Estimated by a model fitted to DFT

Formula  Theory  Remark  Work of separation W_sep [J/m²]
CrB₄ (100) on a ThOS (001) substrate  ML-estimated r2SCAN+rVV10  this method failed a lab check: work of separation  2.39
Ti (0001) on a TeO₂ (110) substrate  ML-estimated r2SCAN+rVV10  this method failed a lab check: work of separation  6.09
TbMg (111) on a rhombohedral Al₂O₃ (011̄2) substrate  ML-estimated r2SCAN+rVV10  this method failed a lab check: work of separation  1.84